Estimated by a model fitted to DFT

| compound | case | theory | diffusion barrier [eV] |
|---|---|---|---|
| BAs | 0 state of the interstitial Cd atom, zinc-blende | ML-estimated r2SCAN | 1.27 |